Estimates for ideal, clean interfaces

{"formula": "I4/mmm TiGa3(101) on P63/mmc K3P(0001)", "xc": "ML-predicted r2SCAN+rVV10", "remark": "this method failed a lab check: work of separation", "separation work [J/m^2]": 0.68}
{"formula": "Fm-3m Cu(100)/P4/mmm TiAl(101) interface", "xc": "ML-predicted r2SCAN+rVV10", "separation work [J/m^2]": 3.69}
{"formula": "P-31m CaSb2O6(10-11)/R-3m KErS2(0001) interface", "xc": "ML-predicted r2SCAN+rVV10", "separation work [J/m^2]": 0.52}
{"formula": "Fm-3m NiSi2(111)/I4/mmm BaO2(001) interface", "xc": "ML-predicted r2SCAN+rVV10", "remark": "this method failed a lab check: work of separation", "separation work [J/m^2]": 2.18}
{"formula": "P4/nmm BaHCl(001)/F-43m BAs(110) interface", "xc": "ML-predicted r2SCAN+rVV10", "separation work [J/m^2]": 0.25}
{"formula": "C2/c Nb2O5(100) on P-3m1 SrMg2Bi2(0001)", "xc": "ML-predicted r2SCAN+rVV10", "separation work [J/m^2]": 0.86}
{"formula": "P63/mmc Pt2B(0001) on P-3m1 CaMg2Sb2(0001)", "xc": "ML-predicted r2SCAN+rVV10", "remark": "this method failed a lab check: work of separation", "separation work [J/m^2]": 2.21}
{"formula": "Fm-3m Au(100) on Pm-3m Ba3SnO(100)", "xc": "ML-predicted r2SCAN+rVV10", "separation work [J/m^2]": 1.98}
{"formula": "I4/mmm Ba2PbO4(001)/P4/mmm K2PdCl4(001) interface", "xc": "ML-predicted r2SCAN+rVV10", "separation work [J/m^2]": 0.43}
{"formula": "Rh(001) on TaN-ended Ta2N(10−11) (ε-Fe2N structure)", "xc": "ML-predicted r2SCAN+rVV10", "remark": "this method has passed no lab check, and failed one on pairs that react", "ideal work of separation (W_sep) [J/m^2]": 4.17}
{"formula": "Fm-3m PtIn2(111)/I4/m Zr5Te4(110) interface", "xc": "ML-predicted r2SCAN+rVV10", "separation work [J/m^2]": 0.94}
{"formula": "Pm-3m RuAl(110)/P-421m AgYTe2(101) interface", "xc": "ML-predicted r2SCAN+rVV10", "remark": "this method failed a lab check: work of separation", "separation work [J/m^2]": 1.83}